These calculated values have been blurred a little, so none is exact.

Note on diffusion of interstitial K in monoclinic HfO2 (P21/c, 1+ charge state): migration energy (E_m) parallel to [0 1 0] with approximate HSE is about 2.4 eV.
Note that the approximate HSE ΔE_m for migration in the (0 0 1) plane for diffusion of interstitial Sb in hexagonal La2O3 (P-3m1, 1- charge state) is 0.42 eV.
Our approximate r²SCAN estimate of the migration barrier for 3D percolation for Pt migration by the interstitial mechanism in MgO (Fm-3m, rock-salt, charge 0) is 0.93 eV.
At the approximate HSE level, the migration barrier for 3D percolation for the B–vacancy pair moving on the Ge sublattice in Ge (2- charge state, unpaired electrons: 1) (remark: The search reached its limit of time before it had tried every likely hop, so a lower path is likelier than usual; At the lowest form or the saddle a carrier is only weakly bound, and spreads over much of the supercell) is 2.37 eV.
In the approximate HSE description of La migration by the vacancy mechanism in TiO2 (I41/amd, anatase, on Ti's site, paired with a vacancy of Ti, charge -5), the migration energy (E_m) parallel to [1 0 0] is 2.60 eV.
In the case of the B–vacancy pair moving on the Ga sublattice in GaSb (3- charge state), the migration barrier for 3D percolation from approximate HSE is about 2.11 eV.
Approximate r²SCAN puts the ΔE_m for migration in the (1 0 0) plane for diffusion of interstitial Ni in monoclinic HfO2 (P21/c, neutral charge state) at 1.78 eV.
Note that the approximate r²SCAN migration barrier for 3D percolation for K migration by the interstitial mechanism in SiGe (F-43m, ordered zinc-blende, charge +1) is about 0.8 eV.
At the approximate r²SCAN level, the migration energy (E_m) parallel to [0 0 1] for diffusion of interstitial He in β-Si3N4 (P63/m, neutral charge state) is about 0.29 eV.
Question: For diffusion of interstitial S in GaN (neutral charge state), what is the ΔE_m for migration in the (0 0 1) plane in approximate r²SCAN? Answer: about 1.23 eV.
According to approximate HSE, the ΔE_m for migration in the (0 0 1) plane for diffusion of interstitial Fe in hexagonal La2O3 (P-3m1, 1+ charge state, unpaired electrons: 3) equals about 0.95 eV.
Applied to diffusion of interstitial As in bulk 2H-WSe2 (P63/mmc, neutral charge state, unpaired electrons: 1), approximate HSE gives the ΔE_m for migration in the (0 0 1) plane as about 1.1 eV.
According to approximate HSE, the migration energy (E_m) parallel to [1 -1 0] for Mo migration by the interstitial mechanism in TiO2 (P42/mnm, rutile, charge +6) (remark: r2SCAN's barrier changed by +0.97 eV from the smaller supercell to the larger, so it may not be converged in the cell's size) equals 1.27 eV.
Evaluating the migration energy (E_m) parallel to [0 0 1] for Na migration by the interstitial mechanism in Si2N2O (Cmc21, orthorhombic, charge +1) with approximate r²SCAN gives about 0.4 eV.
Modelling He migration by the interstitial mechanism in GeO2 (P42/mnm, rutile, charge 0) with approximate r²SCAN, one finds that the migration energy (E_m) parallel to [0 0 1] is about 0.20 eV.
